However they are worded, all statements below give machine-learned estimates of the named method's results, not calculations or measurements. Some random noise has been added.

As for the interface between Tl(0001) and NbB(111) containing a sheet density of 6.1e14 oxygen atoms per cm² (remark: not checked against measurements), the work of adhesion (energy per area to part the interface into relaxed surfaces, leaving the impurity where the energy is lower) with ML-DFT (r2SCAN) comes out at 0.5 J m-2.
For Ni(111) on RuO2(110) with 12.8 fluorine atoms per square nanometre trapped beneath the film (remark: not checked against measurements), the interfacial work of separation (both surfaces relaxed, impurity retained by the one that binds it more strongly) expected from ML-DFT (r2SCAN) is about 0.58 J m-2.
Our ML-hybrid DFT (HSE06) estimate of the binding energy (positive if they attract) (between neutral defects) for Y on C's site next to interstitial H in C (Fd-3m) is 4.66 eV.
According to ML-hybrid DFT (HSE06), the binding energy (positive if they attract) (between neutral defects) for a Fe interstitial defect next to F incorporated on the O sublattice in rutile GeO2 (No. 136) equals -0.14 eV.
